However they are worded, all statements below give machine-learned estimates of the named method's results, not calculations or measurements. Some random noise has been added.

Q: What is the estimated r2SCAN+rVV10 relaxed separation energy per unit area for an overlayer of NiAl(110) on Ta-ended CuAl2-type Ta2B(001) with Mn impurities at 8.2e14 cm⁻² at the buried interface (remark: this method has passed no lab check, and failed one on pairs that react)? A: about 3.8 J/m².
Modelling the Bi(0001)/W-ended CuAl2-type W2B(001) interface after the addition of 13.0 atoms of H per square nanometre (remark: not checked against measurements) with estimated r2SCAN, one finds that the impurity-modified work of separation is 0.51 J/m2.
Based on estimated r2SCAN+rVV10, the relaxed work of separation for Co(0001) bonded to baddeleyite-type HfO2(111) with N at a coverage of 2/3 ML in between (remark: this method failed a lab check: a work of adhesion's change between two substrates) is estimated at 0.5 J/m2.
Our estimated r2SCAN+rVV10 estimate of the work of adhesion (energy per area to part the interface into relaxed surfaces, leaving the impurity where the energy is lower) for the Sn(100)/ZrSiO4(100) (zircon structure) boundary decorated with 10.1 atoms/nm² of B (remark: this method failed a lab check: a work of adhesion's change between two substrates) is about 0.55 J/m².
Here the relaxed work of separation for the Mo(110)/Ni2Si(100) (Co2Si structure) stack with N at 9.0 atoms per nm² between the layers (remark: this method has passed no lab check, and failed one on pairs that react) is given by estimated r2SCAN+rVV10 as about 2.49 J/m2.
Applied to ζ-Fe2N-type V2C(111) coated with NiAl(110), with H at an areal density of 3.0 nm^-2 at the boundary (remark: not checked against measurements), estimated r2SCAN gives the relaxed work of separation (impurity left on the energetically preferred surface) as 2.18 J/m2.
Applied to AlF3(10-10) (rhombohedral trifluoride structure) coated with Ta(110), with B at 3.3 atoms per nm² at the boundary (remark: this method failed a lab check: a work of adhesion's change between two substrates), estimated r2SCAN+rVV10 gives the work of separation after relaxation as 1.13 J/m².
We report the estimated r2SCAN+rVV10 impurity-modified work of separation for the Rh(001)-on-TiO2(110) (rutile structure) interface carrying S at 9.8 atoms per nm² (remark: this method failed a lab check: a work of adhesion's change between two substrates) as 0.6 J/m².
In this work, the impurity-modified work of separation for the RuAl(110)/Si3N4(10-10) (β-silicon nitride structure) junction incorporating 9.1 atoms/nm² of N (remark: this method failed its lab check) at the estimated r2SCAN+rVV10 level is 2.3 J/m2.
If estimated r2SCAN is used for TiN(001) bonded to NbB(010) (CrB structure) with Cl at a dose of 9.6e14 cm^-2 in between (remark: not checked against measurements), the resulting interfacial work of separation is 0.26 J/m2.
The estimated r2SCAN result for the impurity-modified work of separation of B-ended ScB2(11-21) (aluminium diboride structure) covered first with N at 1/3 monolayer coverage and then with Sb(0001) (remark: not checked against measurements) is 1.0 J/m².
For a system consisting of the TiN(001)-on-rutile-type OsO2(110) interface carrying 5.0e14 N atoms per square centimetre (remark: this method has passed no lab check, and failed one on pairs that react), the estimated r2SCAN+rVV10 relaxed separation energy per unit area is 2.9 J/m².
At the estimated r2SCAN level, the relaxed work of separation (cost per unit area of detaching the film, with the impurity on the more favourable face) for the interface between TiN(001) and VB(101) (CrB structure) containing 4.4 atoms/nm² of Ti (remark: not checked against measurements) is 2.28 J/m2.
Our estimated r2SCAN estimate of the work of separation (relaxed separated slabs minus the joined interface, per unit area, with the impurity on its preferred side) for the In(101)/B-type pentoxide-type Ta2O5(111) interface with an amount of Mn equivalent to 0.40 ML (remark: not checked against measurements) is 0.2 J/m².
